Estimates, from a fitted model

# ML-estimated bandgap [eV]; ML-estimated enthalpy of formation [eV/atom]; ML-estimated volume per atom [Å³/atom]
SnCeCuS₃ (Pnma) 1.3 -1.25 22.2
K₃Nb₉(TeO₈)₄ 3.4 -2.38 14.85
CuIrPdS₄ (Imma) 0.51 -0.43 17.22
ZnY2Se4 1.8 -1.76 26.5
RbLiTe 3.0 -1.22 32.4
Cs₀.₉₉K₀.₀₁Br 7.1 -2.11 40.0
AgZn2GaSe3.8Te0.2 1.8 -0.66 23.8
Sr₁₀Ge₅Bi₁₀O₂₉ 2.7 -2.08 16.52
KTl₂AgS₄ 1.6 -0.47 26.1
Cs3Sb1.44Bi0.56Br9 2.4 -1.31 38.3
EuBiP2O8 2.9 -2.66 12.74
CdI₁.₉₇Cl₀.₀₃ 3.6 -0.71 35.7
Cs₃Hf₇BBr₂₀ 1.4 -1.65 30.3
ZnSb₂MoS₇ 1.7 -0.49 23.4
SmB(SbS₄)₂ 1.9 -0.70 23.6
P₀.₅Si₀.₅Sb₀.₁₅ 1.2 -0.19 21.1